Machine-learning estimates for possibly hypothetical materials (not simulated directly).

When the (10-10) surface of Mg2ZrIr3 in P-3m1 is calculated with ML-DFT-r2SCAN, the WF is 4.05 eV.